Read every value below as a machine-learned estimate of what the stated method would give, not as a calculation or measurement. Some random noise has been added.

The dopant segregation energy (positive if the dopant prefers the semiconductor interior to every interface site) that ML-estimated r²SCAN assigns to the Pd_i defect where TaB2 meets Si(110) (remark: an idealized interface) is -1.6 eV.
With exchange and correlation described by ML-estimated r²SCAN, the dopant segregation energy for an extra Pd atom between lattice sites at the plane of contact between ScGe (CrB type) and SiGe(110) (remark: an idealized interface) is -1.3 eV.
If ML-estimated r²SCAN is used for interstitial Nb at the interface of Zr5Ge3 on Si(001) (remark: an idealized interface), the resulting bulk-to-interface transfer energy (dopant energy at the best interface site minus that in the semiconductor) is -3.93 eV.
Note that the ML-estimated r²SCAN segregation energy per atom (most stable interface position minus a position inside the semiconductor) for one Sc atom in an interstitial position at the interface of PtIn2 on Ge(110) (remark: an idealized interface) is -2.2 eV.
Question: For an extra Pt atom between lattice sites at the boundary between Si(110) and a film of Mg (remark: an idealized interface), what is the segregation energy (minimum dopant energy over interface sites minus its energy within the semiconductor) in ML-estimated r²SCAN? Answer: -3.5 eV.
According to ML-estimated r²SCAN, the interface segregation energy (lowest-energy interface site minus semiconductor bulk site) for substitutional In on the Ge site at the interface that Ge(001) forms with a-HfO2 (remark: an idealized interface; a learned potential made the glass) equals about -0.72 eV.
The entry for an interstitial Ni atom located at the Si(001)/a-Y0.8Sr0.2O1.4 boundary (remark: an idealized interface; a learned potential made the glass) records the ML-estimated r²SCAN solute segregation energy (energy with the dopant at its preferred interface site less that with it in the semiconductor) as 0.0 eV.
For the best-site segregation energy (interface minus semiconductor interior) for Al at a site normally held by Si at the plane of contact between Hf3Si2 and Si(111) (remark: an idealized interface), the ML-estimated r²SCAN value is -1.37 eV.
For the dopant segregation energy (best interface site relative to the semiconductor interior, negative if the interface is preferred) for the Nb interstitial located at the Si3Ge(001)/a-HfO2 boundary (remark: an idealized interface; a learned potential made the glass), the ML-estimated r²SCAN value is -0.3 eV.
